Q: What does ML-r2SCAN+rVV10 give for KBiWMoO8 [C2]?
A: The estimated electronic band gap is 3.03 eV.

Task: estimate the ML-r2SCAN+rVV10 result for Bi$_3$GeS$_6$ [Fdd2, no. 43].
Answer: estimated electronic band gap 0.00 eV

Q: What does ML-r2SCAN+rVV10 give for Y$_6$InGe$_2$Te$_3$ [C2/m, no. 12]?
A: The estimated electronic band gap is 0.00 eV.

Q: What does ML-r2SCAN+U give for CoMnCr$_2$O$_6$ [R3, no. 146]?
A: The estimated electronic band gap is 1.55 eV.

Task: estimate the ML-r2SCAN result for Ta$_7$Si$_8$SbO$_{36}$ [Pmmn, no. 59].
Answer: estimated electronic band gap 3.83 eV

Task: estimate the ML-r2SCAN result for RbSm$_3$MnBi$_3$O$_{13}$ [P2$_1$, no. 4] (remark: 4f levels left out).
Answer: estimated electronic band gap 0.55 eV

Task: estimate the ML-r2SCAN result for Am2O2(SeO4) [C2/c].
Answer: estimated electronic band gap 0.39 eV

Q: What does ML-r2SCAN give for Au2Ge3Al [R3m]?
A: The estimated electronic band gap is 0.00 eV.